Rough figures, taken from calculations and perturbed at random.

At the approximate r²SCAN+rVV10 with HSE06 band edges level, the valence band lineup (GdTaO4 measured from SrGd2O4) for a film of GdTaO4(010) on SrGd2O4(100) (remark: 4f levels left out) is -1.9 eV.
With the approximate r²SCAN+rVV10 with HSE06 band edges functional, the valence band lineup (RbHoO2 measured from Sr2SnS4) for a film of RbHoO2(10-14) on Sr2SnS4(100) (remark: 4f levels left out) works out to 0.36 eV.
In the approximate r²SCAN+rVV10 with HSE06 band edges description of a film of Li2Se(110) on trigonal SiO2(01-11), the valence band lineup (Li2Se measured from SiO2) is about 3.50 eV.
This section concerns a film of RbPrSe2(10-11) on cubic CdS(110) (remark: 4f levels left out), whose valence band lineup (RbPrSe2 measured from CdS) in approximate r²SCAN+rVV10 with HSE06 band edges is 0.63 eV.
Question: For I-4 BPO4(100) on Fm-3m AgCl(110), what is the valence band lineup (BPO4 measured from AgCl) in approximate r²SCAN+rVV10 with HSE06 band edges? Answer: -5.6 eV.
Entry for Immm RbO(001) on Pnnm In4Se3(010): approximate r²SCAN+rVV10 with HSE06 band edges valence band lineup (RbO measured from In4Se3) = 0.17 eV.
[approximate r²SCAN+rVV10 with HSE06 band edges] The valence band lineup (BiCuS2 measured from Sr2NI) for a film of BiCuS2(001) on Sr2NI(10-14) is about -0.6 eV.
For a film of InSb(100) on BiF3(010), the valence band lineup (InSb measured from BiF3) at the approximate r²SCAN+rVV10 with HSE06 band edges level of theory is 4.48 eV.
At the approximate r²SCAN+rVV10 with HSE06 band edges level, the valence band lineup (ZnGa2Se4 measured from CuAlO2) for I-4 ZnGa2Se4(100) on P63/mmc CuAlO2(10-10) is about -0.2 eV.
Estimated valence band lineup (TaVO5 measured from SrF2) for a film of TaVO5(010) on SrF2(111) (approximate r²SCAN+rVV10 with HSE06 band edges): about 1.7 eV.
Method: approximate r²SCAN+rVV10 with HSE06 band edges; property: valence band lineup (Zn2SnO4 measured from Sc2O2S); structure: Imma Zn2SnO4(101) [spinel (111)] on P63/mmc Sc2O2S(0001); value: -1.91 eV.
In the approximate r²SCAN+rVV10 with HSE06 band edges description of I4/mmm SrO2(001) on F-43m BP(110), the valence band lineup (SrO2 measured from BP) is about -0.28 eV.
